| compound | space group | case | theory | result |
|---|---|---|---|---|
| YCo$_6$Sb$_4$(0001) | No. 187 | - | ML-RPBE | adsorption energy of atomic nitrogen at the GGA-RPBE level -0.67 eV |
| La2W3O12 | Ia-3d | (110) surface | an ML model of the study of adsorption in HSE06 (starting from r2SCAN's structures) | ΔE_F* (HSE06) 1.46 eV |
| YSc$_2$SbO$_3$(112) | No. 11 | - | an ML model of the study of adsorption in HSE06+D4 (starting from r2SCAN's structures) | adsorption energy of hydrogen from HSE06 with the D4 dispersion correction -0.34 eV |
| Ta$_8$Ti$_5$C$_9$(10-12) | No. 147 | - | an ML model of the study of adsorption in HSE06 (starting from r2SCAN's structures) | ΔE_H* (HSE06) -1.24 eV |
| MnZnGe(001) | No. 129 | - | ML-RPBE | RPBE adsorption energy of CO -0.43 eV |
| Ag$_4$Be$_3$Zn(001) | No. 123 | - | an ML model of the study of adsorption in HSE06+D4 (starting from r2SCAN+rVV10's structures) | adsorption energy of hydrogen from HSE06 with the D4 dispersion correction 0.04 eV |
| Pt3Sn | P4/mbm | (101) surface | an ML model of the study of adsorption in HSE06 (starting from r2SCAN's structures) | energy of adsorption of CO from the Heyd–Scuseria–Ernzerhof (HSE06) functional -1.91 eV |
| Hf$_3$ON(0001) | No. 148 | - | ML-DFT (r2SCAN) | r²SCAN adsorption energy of O -3.32 eV |
| Ta$_2$MnIr$_7$S$_8$(0001) | No. 147 | - | an ML model of the study of adsorption in HSE06 (starting from r2SCAN's structures) | ΔE_S* (HSE06) -0.75 eV |
| Mg$_3$Sn(110) | No. 86 | - | ML-RPBE | adsorption energy of atomic nitrogen at the GGA-RPBE level -0.23 eV |
| ZrMg$_2$Zn(110) | No. 225 | - | ML-RPBE | RPBE adsorption energy of OH -1.76 eV |
| LaMg$_2$Ti$_2$CuAg$_4$Ir(201) | No. 12 | - | ML-RPBE | adsorption energy of atomic hydrogen at the GGA-RPBE level -0.53 eV |
| LuRhSb(101) | No. 62 | - | ML-RPBE | RPBE adsorption energy of CO -1.61 eV |
| HfCoPt$_2$(111) | No. 123 | - | an ML model of the study of adsorption in HSE06 (starting from r2SCAN's structures) | ΔE_H* (HSE06) -0.80 eV |
| Co2PRhAu2 | P-3m1 | (0001) surface | an ML model of the study of adsorption in HSE06+D4 (starting from r2SCAN's structures) | adsorption energy of sulfur from HSE06 with the D4 dispersion correction 0.16 eV |
| Zr$_{12}$BRe$_6$N$_5$(011) | No. 71 | - | an ML model of the study of adsorption in HSE06+D4 (starting from r2SCAN's structures) | adsorption energy of nitrogen from HSE06 with the D4 dispersion correction -2.50 eV |
| GaTaN2 | R3m | (02-21) surface | an ML model of the study of adsorption in HSE06 (starting from r2SCAN's structures) | ΔE_O* (HSE06) -1.32 eV |
| Ni$_3$Si$_2$(100) | No. 63 | - | ML-DFT (r2SCAN) | r²SCAN adsorption energy of O -0.11 eV |
| Ca$_7$MnCoAs$_{14}$Pt$_7$(001) | No. 115 | - | ML-RPBE | adsorption energy of atomic hydrogen at the GGA-RPBE level -0.08 eV |
| SrIn$_2$(P$_2$O$_7$)$_2$(110) | No. 15 | - | an ML model of the study of adsorption in HSE06 (starting from r2SCAN+rVV10's structures) | ΔE_S* (HSE06) 1.05 eV |
| Cs$_2$BaTe$_2$(010) | No. 72 | - | an ML model of the study of adsorption in HSE06+D4 (starting from r2SCAN+rVV10's structures) | E$_{ads}$ of CO (HSE06+D4) -0.23 eV |
| RhIrTe$_4$(110) | No. 10 | - | ML-DFT (r2SCAN) | r²SCAN adsorption energy of H -0.25 eV |
| Cu$_2$Si(210) | No. 62 | - | ML-RPBE | adsorption energy of atomic hydrogen at the GGA-RPBE level -0.09 eV |
| Sr2MgGe3 | Pnma | (010) surface | ML-DFT (r2SCAN) | E$_{ads}$ of CH$_3$ (r2SCAN) 0.31 eV |